Hf3Fe12Au (P4/mmm)
functional: ML-r2SCAN
plasma frequency: 3.45 eV

Pd6SrZn (No. 12)
functional: ML-r2SCAN
plasma frequency: 3.30 eV

TiMn2Be4 (No. 148)
functional: ML-r2SCAN
plasma frequency: 2.35 eV

MgSc2Mn8Si14Sn7 (Fm-3m)
functional: ML-r2SCAN
plasma frequency: 1.82 eV

CaV2As2 (I4/mmm)
functional: ML-r2SCAN
plasma frequency: 3.00 eV

Mg2Ag7Sn2 (C2/m)
functional: ML-r2SCAN
plasma frequency: 5.48 eV

Y2NiSn2 (No. 139)
functional: ML-r2SCAN
plasma frequency: 3.04 eV

YGa3CoSn15 (Pmm2)
functional: ML-r2SCAN
plasma frequency: 3.88 eV

SrYCuSi3 (No. 69)
functional: ML-r2SCAN
plasma frequency: 3.22 eV

YAl2B2C (I4/mmm)
functional: ML-r²SCAN, from the Fermi surface
mean intraband plasma frequency: 4.98 eV

HfZrFeNi3Pt3 (No. 123)
functional: ML-r²SCAN, from the Fermi surface
mean intraband plasma frequency: 3.00 eV

PtSnSi (F-43m)
functional: ML-r2SCAN
plasma frequency: 6.11 eV

Mg4ZrAg5 (No. 71)
functional: ML-r2SCAN
plasma frequency: 4.76 eV

MnPtZn (No. 63)
functional: ML-r2SCAN
plasma frequency: 4.27 eV

TbMnMg (No. 189)
functional: ML-r2SCAN
plasma frequency: 2.21 eV

ScMgAg (I4mm)
functional: ML-r2SCAN
plasma frequency: 4.47 eV

La4Co3PtAu2 (P-1)
functional: ML-r2SCAN
plasma frequency: 1.90 eV

Zn7Ge4PtN8 (No. 112)
functional: ML-r2SCAN
plasma frequency: 1.68 eV

Ca2La9Hf13Ta3N30 (P3m1)
functional: ML-r2SCAN
plasma frequency: 2.75 eV

FeMoIr6 (No. 123)
functional: ML-r2SCAN
plasma frequency: 4.69 eV

Ba4NiZn3 (No. 25)
functional: ML-r2SCAN
plasma frequency: 2.61 eV

La2NiSi (No. 11)
functional: ML-r²SCAN, from the Fermi surface
mean intraband plasma frequency: 2.02 eV

Au7S2F2 (No. 12)
functional: ML-r2SCAN
plasma frequency: 2.85 eV

S12ScC7 (P-4m2)
functional: ML-r2SCAN
plasma frequency: 1.27 eV

LaCoIrGe2 (No. 119)
functional: ML-r2SCAN
plasma frequency: 3.33 eV

Y7PdS5 (No. 63)
functional: ML-r²SCAN+D4, from the Fermi surface
mean intraband plasma frequency: 2.61 eV

Mn2Te3S (No. 6)
functional: ML-r²SCAN+rVV10
plasma frequency: 3.32 eV

CsTi2Ru4As2 (No. 139)
functional: ML-r2SCAN
plasma frequency: 2.99 eV

TiIrO4 (No. 109)
functional: ML-r²SCAN+U
plasma frequency: 1.10 eV

Ag8TiSn2 (No. 2)
functional: ML-r2SCAN
plasma frequency: 3.30 eV

ZrZnBi2 (No. 183)
functional: ML-r²SCAN+rVV10
plasma frequency: 2.99 eV

Hf2Ni3Ga (No. 194)
functional: ML-r2SCAN
plasma frequency: 3.14 eV